# Neural-network predictions for real and hypothetical materials (not simulated directly)

With ML-r²SCAN, we obtain for Sm2Bi4O9 (space group Ibam) a bulk modulus of 68 GPa.
With ML-r²SCAN, we obtain for the S–B antisite pair in AgHg₂BS₄ (space group I4̄, tetragonal) (charge: 0) an energy to exchange two nearby atoms of 4.20 eV.
Calculations on NaCdInBr₆ (space group R3̄m, rhombohedral) with ML-r2SCAN+rVV10 yield a predicted band gap of 2.95 eV.
Calculations on Sb2MoO3(SeO3)3 (space group P-1) with ML-HSE yield an electronic permittivity of 4.08.
Calculations on Al₆Te₅PtRh₃ (space group C2/m, monoclinic) with ML-r²SCAN yield a plasma frequency of 2.61 eV.
With ML-r²SCAN, we obtain for Ce₂PdGa₁₂ (space group P4/nbm, tetragonal) a plasma frequency of 3.02 eV.
Calculations on a (102) slab of CdB₂SnP₄ (space group I4̄2m, tetragonal) with ML-r2SCAN+rVV10 yield a surface energy of 0.94 J/m².
Calculations on S vacancy migration in IrSbS (space group P2₁3, cubic) (ion charge: -2, path: the easiest) with ML-r2SCAN on a learned potential's paths yield a migration barrier of 3.46 eV.
With ML-r²SCAN, we obtain for amorphous Ga₁₅.₆In₁₂.₈Sn₆Zn₅.₆O₆₀.₁ (remark: a learned potential made the glass) a static dielectric constant of 14.0.
With ML-r²SCAN, we obtain for SrZr3CS5 (space group C2/m) a formation energy of -1.74 eV per atom.
Calculations on TaNi₂ deposited on GaAs (110) with ML-r²SCAN yield an interface energy of 1.07 J/m².
Calculations on K2Se3 (space group P-1) with ML-r²SCAN yield an electronic permittivity by r2SCAN of 5.22.
With ML-r2SCAN with HSE06 band edges, we obtain for La on Ag's site in SrAgP (space group P63/mmc) (remark: further charges may be stable) a transition level above valence band (+1/0) of 0.75 eV.
Calculations on RbCl₄ (space group P1̄, triclinic) with ML-r2SCAN+rVV10 yield a hole mass of 3.9 m_e.
Calculations on Zn₅Ga₆SnSe₉S₆ (space group P31m, trigonal) with ML-r²SCAN yield an electronic permittivity by r2SCAN of 7.04.
Calculations on Cs₄InB₄H₂₅ (space group P2₁3, cubic) with ML-r²SCAN yield an electron effective mass of 3.0 electron masses.
With an ML model of a learned potential, we obtain for amorphous Sc46Si33Y21 oxide a density of 3.69 g/cm³.
Calculations on the Au (001)/Zr-ended Zr₂SnC (0001) interface with ML-r2SCAN+rVV10 (remark: this method failed a lab check) yield a work of separation of 4.33 J/m².
With ML-r²SCAN, we obtain for amorphous Al–Si–O–N (21.2 at.% Al, 19.6 at.% Si, 35.5 at.% O and 23.7 at.% N) (remark: a learned potential made the glass) a predicted gap with tail states of 3.36 eV.
With ML-r2SCAN+rVV10, we obtain for amorphous W–O–N (26.3 at.% W, 63.4 at.% O and 10.3 at.% N) (remark: a learned potential made the glass) a density of 6.09 g/cm³.
Calculations on Y₆Zr₂PdRu₃ (space group C2/m, monoclinic) with ML-PBEsol with spin–orbit coupling yield a phonon-limited resistivity at 300 K of 56 μΩ cm.
Calculations on LaC2 on AlAs(110) with ML-r²SCAN yield an interface energy of -0.11 J/m².
Calculations on amorphous InAsSe (atomic ratio In:As:Se = 8:23:69) with ML-r2SCAN+rVV10 (remark: a learned potential made the glass) yield a Young's modulus of 16.8 GPa.
With ML-r²SCAN, we obtain for the (001) surface of GaAl2Te3 (space group C2/m) (from the bulk band edges) an ionization energy of 5.08 eV.